C4H8ClNO2S in P2_1/c by ML-HSE06 -> predicted band gap 5.24 eV
Cs2LiAlF6 in Fm-3m by ML-DD-r²SCANH with spin-orbit coupling -> predicted band gap 11.20 eV
Sr3Mg5Si8O24 in P1 by ML-HSE06 -> predicted band gap 6.46 eV
Ca3PbSO3 in Cc by ML-HSE06 -> predicted band gap 2.70 eV
Sr3Cu12FeSn16O48 in Cm by ML-HSE06 -> predicted band gap 1.63 eV
Mn3AlF8 in P4222 by ML-HSE06 -> predicted band gap 5.08 eV
C3H7N11O2 in I4_1/a by ML-HSE06 -> predicted band gap 5.30 eV
Nb4VZn2P3O20 in Fdd2 by ML-HSE06 -> predicted band gap 1.96 eV
Ca8Mn8TiSi7O32 in Cm by ML-HSE06 -> predicted band gap 3.85 eV
LaMoO3 in Cm by ML-HSE06 -> predicted band gap 2.19 eV
La2(C2HO4)2(C2O4)·2H2O in P2_1/c by ML-HSE06 -> predicted band gap 5.27 eV
H3Cd2CuS6 in C2/m by ML-HSE06 -> predicted band gap 0.55 eV
Mg4GeTe4Se in Cm by ML-HSE06 -> predicted band gap 1.85 eV
AgTlHfTe3 in P2_1/m by ML-HSE06 -> predicted band gap 0.71 eV
CaH4Pb7O10 in P3 by ML-HSE06 -> predicted band gap 2.99 eV
Sr3Co2P4 in C2/m by ML-HSE06 -> predicted band gap 0.00 eV
K2MgBeAs2 in P-4m2 by ML-HSE06 -> predicted band gap 1.90 eV
Dy7YSc2Ag9As7 in P-6m2 by ML-HSE06 (remark: 4f levels left out) -> predicted band gap 0.00 eV
Mg(CH2N5)2·4H2O in P-1 by ML-HSE06 -> predicted band gap 5.41 eV
YHf3N4 in P6_3/mmc by ML-HSE06 -> predicted band gap 0.00 eV
LaCTaO6 in P2_12_12_1 by ML-HSE06 -> predicted band gap 5.60 eV
C2H6N8O3 in P-1 by ML-GW (G₀W₀@r²SCAN) -> predicted band gap 5.49 eV
C3H2N2O3 in P2_1/c by ML-HSE06 -> predicted band gap 3.76 eV
K2BaNb2O7 in I4/mmm by ML-HSE06 -> predicted band gap 2.95 eV
Gd3O4Cl in Cmcm by ML-HSE06 -> predicted band gap 5.55 eV
Li2TlAlTe4 in I-4 by ML-HSE06 -> predicted band gap 1.72 eV
Sr2Lu2O5 in P4/mmm by ML-GW (G₀W₀@r²SCAN) -> predicted band gap 3.90 eV
MgGaInSe4 in P1 by ML-DD-RSH-CAM with spin-orbit coupling -> predicted band gap 3.04 eV
Sn2MnS3 in Amm2 by ML-HSE06 -> predicted band gap 0.31 eV
Rb2SnTe5 in I4/mcm by ML-HSE06 -> predicted band gap 1.00 eV
SrCd2O2(OH)Cl in C2/m by ML-G0W0 with spin-orbit coupling -> predicted band gap 3.85 eV
Na3Ba2B6O12F in P6_3/m by ML-HSE06 -> predicted band gap 6.47 eV